# Output of a DFT surrogate for materials that may not exist (not first-principles results)

When CsSrVF6 (P3m1) is calculated with ML-r2SCAN+U, the effective mass (holes) is 35 m_0. We ran ML-r²SCAN on Ti$_4$Cr$_2$Sn$_2$Ge$_3$ (Ibam, no. 72) and found that its predicted band-gap energy is 0.0 eV. We ran ML-r²SCAN on Sc$_3$BTe$_6$ (R-3m, no. 166) and found that its bulk modulus B$_0$ is 24 GPa. When C on Ge's site in Ag2ZnGeSe2S2 (Pmn21) is calculated with ML-r2SCAN with HSE06 band edges (remark: further charges may be stable), the acceptor ionization energy (0/-) is 1.2 eV. We ran ML-r2SCAN+rVV10 on Pm-3m Sr$_3$SnO(100) covered by Pm-3m iron rhodium (110) (remark: this method failed a lab check) and found that its separation work is 2.0 J m-2. When Ba$_2$La$_4$GaSi$_3$ (P-4m2, no. 115) is calculated with ML-r²SCAN, the plasma frequency ω$_p$ is 1.9 eV. When SrMg$_3$S$_4$O (Fdd2, no. 43) is calculated with ML-r2SCAN+rVV10, the effective mass (holes) is 1.9 m_0. We ran ML-r2SCAN+rVV10 on a-Bi–Ga–Zr–O (24 at.% Bi, 8.5 at.% Ga, 6.2 at.% Zr and 61.2 at.% O) (remark: a learned potential made the glass) and found that its elastic modulus is 58 GPa. We ran ML-r²SCAN on largely disordered W$_3$Ru deposited on amorphous zirconia (remark: a learned potential made the glass; this method failed a lab check) and found that its effective work function is 4.1 eV. When a missing As atom in B$_2$AsP (R3m, no. 160) is calculated with ML-r2SCAN+rVV10 with HSE06 band edges (remark: further charges may be stable), the (+/0) level relative to the valence band maximum is 0.4 eV. We ran ML-r²SCAN on a-Si–Zr–Te–O (27.3 at.% Si, 4.3 at.% Zr, 1.7 at.% Te and 66.7 at.% O) (remark: a learned potential made the glass) and found that its ε$_s$ is 5.1. We ran ML-G0W0 with spin-orbit coupling on CsLaGeS$_4$ (P2$_1$/m, no. 11) and found that its predicted band-gap energy is 4.2 eV.